Machine-learning estimates, not calculations

Calculations on Pnnm CuSe2(101) on Cmcm VB(010) with ML-estimated r2SCAN+rVV10 yield an interface separation energy of 3.88 J/m2. Calculations on P4/mmm PdHg(110) on P63/mmc PtSn(10-10) with ML-estimated r2SCAN+rVV10 yield an interface separation energy of 1.65 J/m2. With ML-estimated r2SCAN+rVV10, we obtain for Fd-3m Si(111) on R-3m RbLuS2(0001) an interface separation energy of 0.35 J/m2. Calculations on rhombohedral barium hexafluorotitanate (01-12)/zinc-blende zinc telluride (110) with ML-estimated r2SCAN+rVV10 yield an interface separation energy of 0.21 J/m2. Calculations on C2/m TaTe2(20-1) on Fm-3m Rh(100) with ML-estimated r2SCAN+rVV10 yield an interface separation energy of 1.91 J/m2. With ML-estimated r2SCAN+rVV10, we obtain for tetragonal Nb5Te4(110)/cubic zirconium nitride (100) an interface separation energy of 1.05 J/m2. With ML-estimated r2SCAN+rVV10, we obtain for hexagonal tungsten carbide (11-20)/cubic barium telluride (100) (remark: this method failed a lab check: work of separation) an interface separation energy of 1.63 J/m2. Calculations on orthorhombic potassium aurate (010)/cubic strontium zirconate (100) with ML-estimated r2SCAN+rVV10 yield an interface separation energy of 0.5 J/m2. With ML-estimated r2SCAN+rVV10, we obtain for palmierite-type barium orthovanadate (0001)/trigonal hafnium disulfide (0001) an interface separation energy of 0.27 J/m2. With ML-estimated r2SCAN+rVV10, we obtain for loellingite iron diarsenide (010)/cubic magnesium selenide (100) an interface separation energy of 0.4 J/m2. With ML-estimated r2SCAN+rVV10, we obtain for Cu(001) on BaF2(110) (fluorite structure) (remark: this method failed a lab check: a work of adhesion's change between two substrates) a work of interfacial separation per unit area of 0.44 J/m2. Calculations on α-MoB(001)/rhombohedral RbLaS2(10-14) with ML-estimated r2SCAN+rVV10 (remark: this method failed a lab check: work of separation) yield an interface separation energy of 1.08 J/m2. Calculations on Al3Sc(111) on scandium disilicate (110) (thortveitite type) with ML-estimated r2SCAN+rVV10 (remark: this method failed a lab check: a work of adhesion's change between two substrates) yield a work of interfacial separation per unit area of 0.91 J/m2. Calculations on Fm-3m InTe(110) on P21/m NbSe3(001) with ML-estimated r2SCAN+rVV10 yield an interface separation energy of 0.51 J/m2. With ML-estimated r2SCAN+rVV10, we obtain for hexagonal nickel antimonide (0001)/cubic lead telluride (111) (remark: this method failed a lab check: work of separation) an interface separation energy of 1.58 J/m2. With ML-estimated r2SCAN+rVV10, we obtain for cubic niobium monoxide (100)/cubic TbHg(100) an interface separation energy of 2.85 J/m2. With ML-estimated r2SCAN+rVV10, we obtain for α-ThSiO4(110)/wurtz-stannite copper zinc silicon sulfide (110) an interface separation energy of 0.68 J/m2. Calculations on Pm-3m NbIr3(100) on Pnma PtGe(001) with ML-estimated r2SCAN+rVV10 yield an interface separation energy of 3.71 J/m2. With ML-estimated r2SCAN+rVV10, we obtain for fluorite calcium fluoride (110)/orthorhombic Ca3GeO(121) an interface separation energy of 1.37 J/m2. With ML-estimated r2SCAN+rVV10, we obtain for marcasite-type nickel diantimonide (010)/trigonal BaMg2As2(0001) (remark: this method failed a lab check: work of separation) an interface separation energy of 0.82 J/m2. Calculations on C15 YNi2(111)/CsCl-type TbZn(110) with ML-estimated r2SCAN+rVV10 yield an interface separation energy of 2.67 J/m2. With ML-estimated r2SCAN+rVV10, we obtain for orthorhombic Pd7Se4(010)/hcp osmium(0001) an interface separation energy of 3.06 J/m2. Calculations on tetragonal HfSiS(001)/hexagonal niobium diselenide (0001) with ML-estimated r2SCAN+rVV10 yield an interface separation energy of 0.35 J/m2. Calculations on hexagonal beryllium(10-10)/tetragonal niobium tetratelluride (100) with ML-estimated r2SCAN+rVV10 yield an interface separation energy of 1 J/m2.